- Gd6NpO12 in R-3: ML-r2SCAN elastic constant (C13) 100 GPa
- Na4GeS4 in Cc: ML-r²SCAN+rVV10 elastic constant (C13) 20 GPa
- CaTi(AsO$_{4}$)$_{2}$ in C2/m: ML-r2SCAN elastic constant (C13) 33 GPa
- Tb$_{2}$Ti$_{3}$S$_{15}$ in Pmc2$_{1}$: ML-r²SCAN+rVV10 elastic constant (C13) 26 GPa
- La$_{5}$Sc$_{3}$S$_{8}$ in R$\bar{3}$m: ML-r2SCAN elastic constant (C13) 74 GPa
- MgSi4Ni7Au4 in I212121: ML-r2SCAN elastic constant (C13) 137 GPa
- Y$_{9}$Mg$_{12}$Ga$_{14}$Si$_{12}$B$_{6}$ in Pm: ML-r2SCAN elastic constant (C13) 41 GPa
- CaLa$_{3}$Gd$_{2}$Al$_{12}$ in R3: ML-r2SCAN elastic constant (C13) 40 GPa
- Ca3Al2Si2P3Pt8 in C2/m: ML-r2SCAN elastic constant (C13) 106 GPa
- ErWN$_{3}$ in Pmc2$_{1}$: ML-r2SCAN elastic constant (C13) 101 GPa
- Mo$_{4}$MnGa$_{3}$ in I4/mcm: ML-r2SCAN elastic constant (C13) 113 GPa
- ScCoPN in P4/nmm: ML-r2SCAN elastic constant (C13) 121 GPa
- Ti$_{3}$MnO$_{3}$ in P2$_{1}$/m: ML-r2SCAN elastic constant (C13) 106 GPa
- Y5PdGa4 in P4/mmm: ML-r2SCAN elastic constant (C13) 62 GPa
- Ta2CSeIr2Zn2 in P-4m2: ML-r2SCAN elastic constant (C13) 117 GPa
- Zr$_{2}$NiAs$_{2}$ in P6$_{3}$/mmc: ML-r2SCAN elastic constant (C13) 102 GPa